Surrogate-model predictions

| compound | space group | case | method | result |
|---|---|---|---|---|
| diamond cubic Si | Fd-3m | Te on Si's site next to interstitial K | ML-estimated HSE | binding energy (E$_{F}$ at midgap, energy released on pairing) -0.2 eV |
| low quartz (silicon(IV) oxide) | - | B$_{\mathrm{Si}}$–Fe$_{\mathrm{i}}$ complex | surrogate HSE | binding energy (E$_{F}$ at the VBM, energy released on pairing) 1.37 eV |
| α-aluminum(III) oxide | R-3c | Si$_{\mathrm{Al}}$–Te$_{\mathrm{O}}$ complex | ML-predicted HSE | binding energy (Si$_{\mathrm{Al}}$′′′ + Te$_{\mathrm{O}}^{×}$ ⇌ (Si$_{\mathrm{Al}}$-Te$_{\mathrm{O}}$)′′′, energy released on pairing) 1.56 eV |
| monoclinic gallium sesquioxide | - | Se$_{\mathrm{O}}$–Zn$_{\mathrm{Ga}}$ complex | ML-predicted HSE | binding energy (Se$_{\mathrm{O}}^{••}$ + Zn$_{\mathrm{Ga}}^{•}$ ⇌ (Se$_{\mathrm{O}}$-Zn$_{\mathrm{Ga}}$)$^{•••}$, energy released on pairing) 2.38 eV |
| baddeleyite (zirconium(IV) oxide) | - | Fe$_{\mathrm{Zr}}$–K$_{\mathrm{Zr}}$ complex | ML-HSE | binding energy (Fe$_{\mathrm{Zr}}$′′ + K$_{\mathrm{Zr}}$′′′ ⇌ (Fe$_{\mathrm{Zr}}$-K$_{\mathrm{Zr}}$)′′′′′, energy released on pairing) -0.81 eV |
| monoclinic hafnium(IV) oxide | P2$_{1}$/c | Nb$_{\mathrm{Hf}}$–F$_{\mathrm{i}}$ complex | ML-HSE | binding energy (Nb$_{\mathrm{Hf}}^{•}$ + F$_{\mathrm{i}}$′ ⇌ (Nb$_{\mathrm{Hf}}$-F$_{\mathrm{i}}$)$^{×}$, energy released on pairing) 0.35 eV |
| h-BN | P63/mmc | vacancy of B next to interstitial Cr | surrogate HSE | binding energy (V$_{\mathrm{B}}$′′ + Cr$_{\mathrm{i}}^{×}$ ⇌ (V$_{\mathrm{B}}$-Cr$_{\mathrm{i}}$)′′, energy released on pairing) 5.51 eV |